Approximate values from a learned model for known or invented materials (not simulated directly)

CuAlO2 [P63/mmc], neutral Al vacancy, Al-rich | ML-r2SCAN | E_f: 9.19 eV
monoclinic scandium disilicate [C2/m], neutral Sc vacancy, at the Sc-rich extreme | ML-r2SCAN | E_f: 15.48 eV
hexagonal Ag2CaPt3 [P6/mmm], neutral Ca vacancy, at the Ca-rich extreme | ML-r2SCAN | E_f: 4.27 eV
cubic Hf3O11Th3 [Pn-3], neutral O vacancy, at the O-rich extreme | ML-r2SCAN | E_f: 6.59 eV
cubic Ca3In4La [Im-3m], neutral Ca vacancy, at the Ca-rich extreme | ML-r2SCAN | E_f: 1.70 eV
orthorhombic GeO8Zr3 [C222], neutral O vacancy, at the O-rich extreme | ML-HSE06 | E_f: 4.59 eV
hexagonal Cr5Ge4 [P63/mcm], neutral Ge vacancy, at the Ge-rich extreme | ML-r2SCAN | E_f: 1.18 eV
tetragonal CeZn4 [P4/mbm], neutral Zn vacancy, at the Zn-rich extreme | ML-r2SCAN | E_f: 1.19 eV
tetragonal Cu2LaO7Sr2 [I4/mmm], neutral O vacancy, at the O-rich extreme | ML-r2SCAN | E_f: 0.22 eV
Ca2MgZnIn4 [I-4m2], neutral Ca vacancy, Ca-rich | ML-r2SCAN+rVV10 | E_f: 2.12 eV
tetragonal Ca3HgMgSb12Te23 [P-4m2], neutral Hg vacancy, at the Hg-rich extreme | ML-r2SCAN+rVV10 | E_f: 0.80 eV
Sc10AlInN12 [P21], neutral N vacancy, N-rich | ML-r2SCAN | E_f: 2.20 eV
Ca2GeO4 [P42/mbc], neutral O vacancy, O-rich | ML-r2SCAN+rVV10 | E_f: 4.87 eV
rhombohedral EuO6Sr2Ta [R-3], neutral Eu vacancy, at the Eu-rich extreme | ML-r2SCAN | E_f: 9.09 eV
KGdAuSe3 [Cmcm], neutral Gd vacancy, Gd-rich | ML-r2SCAN+rVV10 | E_f: 7.68 eV
monoclinic NbRbS4Sr [P21/m], neutral S vacancy, at the S-rich extreme | ML-r2SCAN+rVV10 | E_f: 3.82 eV
cubic Al2O4Zn [Fd-3m], neutral Zn vacancy, at the Zn-rich extreme | ML-r2SCAN | E_f: 7.45 eV
tetragonal potassium orthovanadate [I-42m], neutral O vacancy, at the O-rich extreme | ML-r2SCAN+U | E_f: 5.36 eV
orthorhombic Ag2HgIn2S5 [C2221], neutral S vacancy, at the S-rich extreme | ML-r2SCAN+rVV10 | E_f: 1.59 eV
ZnFe2O4 [Fd-3m], neutral Zn vacancy, Zn-rich | ML-r2SCAN+U | E_f: 5.77 eV
rhombohedral Ag3BS6Y2 [R3m], neutral Ag vacancy, at the Ag-rich extreme | ML-r2SCAN | E_f: 0.53 eV
hexagonal Ge3K2O9Zr [P63/m], neutral O vacancy, at the O-rich extreme | ML-HSE06 | E_f: 3.44 eV
orthorhombic Cu2KMn4Na [Pnma], neutral Cu vacancy, at the Cu-rich extreme | ML-r2SCAN | E_f: 0.85 eV
tetragonal CrNi4 [I4/m], neutral Ni vacancy, at the Ni-rich extreme | ML-r2SCAN | E_f: 1.67 eV
Ca3ZnCoO6 [C2/c], neutral Ca vacancy, Ca-rich | ML-r2SCAN+U | E_f: 8.97 eV
orthorhombic Al2InN3 [Cmc21], neutral N vacancy, at the N-rich extreme | ML-r2SCAN | E_f: 3.89 eV
Sr2LaMn3O9 [C2/c], neutral O vacancy, O-rich | ML-r2SCAN+U | E_f: 2.40 eV
orthorhombic Au4Ge2Pd6Si3 [Pbca], neutral Si vacancy, at the Si-rich extreme | ML-r2SCAN | E_f: 0.97 eV
tetragonal HfO6Ti2 [P42/mnm], neutral O vacancy, at the O-rich extreme | ML-r2SCAN | E_f: 5.74 eV
orthorhombic AlO5ScSr2 [Ima2], neutral O vacancy, at the O-rich extreme | ML-HSE06 | E_f: 6.34 eV
orthorhombic CaHgO7Ta2 [Imma], neutral O vacancy, at the O-rich extreme | ML-HSE06 | E_f: 2.12 eV
monoclinic La2O13Ti5 [C2], neutral Ti vacancy, at the Ti-rich extreme | ML-r2SCAN | E_f: 12.67 eV